According to ML-r2SCAN+rVV10 with HSE06 band edges, the rhombohedral Sr₃P₂O₈(0001)/cubic CsCl(110) heterointerface has a valence band step from CsCl to Sr₃P₂O₈ of 0.50 eV. At the ML-DFT (r2SCAN) level, InSi₁₄As (R3̄m) shows a predicted energy band gap of 0.24 eV. According to ML-r2SCAN+rVV10, ZrMg₈ (I4/mmm) has a shear modulus μ of 24.3 GPa. At the ML-r2SCAN+rVV10 level, ilmenite-structured ZnTiO₃(0001) covered by Cu(001) (remark: this method failed a lab check) shows a work of interfacial separation per unit area of 1.19 J m⁻². According to ML-r2SCAN+rVV10, rhombohedral RbPrSe₂(101̄4) covered by triclinic HfZrO₄(001) [baddeleyite (001)] (remark: this method failed a lab check) has an interface separation energy of 0.89 J m⁻². At the ML-r2SCAN+U level, ZnTe₃O₉ (Cccm) shows a hole effective mass of 2.11 m0. At the ML-DFT (r2SCAN) level, an OsZn gate on a-HfO₂ (remark: a learned potential made the glass) shows an ideal work of separation with unrelaxed surfaces of 1.24 J m⁻². According to ML-r2SCAN+rVV10, Ca₃Na₃AsSb₂ (P6̄2m) has a predicted energy band gap of 1.38 eV. At the ML-DFT (PBEsol) level, Zn₃Ti₃O (Fd3̄m) shows a heat of formation of -1.01 eV atom⁻¹. According to ML-hybrid DFT (HSE06), Na₂GeSbRhO₇ (C2/m) has a predicted energy band gap of 3.57 eV. At the ML-DFT (r2SCAN) level, the (101) surface of Nb2O5 (I-4) shows an E_surf of 0.78 J m⁻². At the ML-DFT (r2SCAN) level, one yttrium and one arsenic atom with their lattice sites swapped in YAsO₄ (yttrium arsenate) (Pbcn) (charge: 0) shows an E_f (close antisite pair) of 4.59 eV. At the ML-DFT (r2SCAN) level, largely disordered Cu3Zr on amorphous HfO2 with 7 O/nm² between them (remark: a learned potential made the glass; this method failed a lab check) shows an effective work function of 4.08 eV. At the ML-r2SCAN with HSE06 band edges level, nitrogen incorporated on the oxygen sublattice (NO) in AlPO₄ (aluminum phosphate) (Cmmm) (in the growth that favours it most) (remark: further charges may be stable) shows a midgap formation energy of 1.97 eV. According to ML-r2SCAN+rVV10 with HSE06 band edges, the cubic CsF(100)/tetragonal CuInS₂(101) heterointerface, lattice match 2 has a valence band step from CuInS₂ to CsF of -2.30 eV. At the ML-DFT (r2SCAN) level, Cu₃PdTi₂ (C2/c) shows a predicted energy band gap of 0.00 eV.